Estimates, from a fitted model

For each compound: ML-estimated Young's modulus [GPa]; ML-estimated incompressibility [GPa]; ML-estimated volume per atom [Å³]; ML-estimated thermal conductivity [W/(m K)]
Y2AlCo2, 100 86 18.90 5.1
Na3GaH6, 32 19.1 12.68 2.27
Se0.02Gd0.98 (#194), 54 38.1 33.0 6.2
Al0.65Zn1.83Cr0.92F0.6, 140 105 13.98 2.45
SiTmZn, 150 90 19.04 14.4
Ca6EuH6N4, 90 59 14.21 3.21
O7PtV2, 90 63 12.94 7.6
FMg2N4, 100 68 11.52 5.8
GeNiYb, 110 101 17.26 13.2
C4NNbZr4, 430 235 12.45 25.5
NbBr2Se1.6S0.4, 36 25.9 25.9 1.25
GeNi5, 210 191 11.24 23.3
S0.96Co1.92Mo0.072Cr0.048, 160 149 12.61 2.70
Ba0.92Ni4Sb9.63Sn2.37, 100 77 23.6 12.0
RbSb2Se4, 26 19.7 30.6 0.66
K3O14P5, 47 30.3 14.58 1.85
Hf5Al0.99Si2.01, 210 137 18.75 11.5
CMo3 (#223), 370 301 12.94 34.9
Ga0.667Dy0.667Lu0.2668Nd0.4002Si2O7, 170 155 12.48 2.94
Ag0.02Pb0.951Au1.98, 63 95 20.7 19.4
Ta3Sb3W6I4O34, 90 61 15.97 1.97
Bi2Ca3 (#164), 48 37.1 33.0 1.43
As3Ba3CoLiO12, 77 69 15.16 1.59
Cr2V, 230 222 12.64 41.0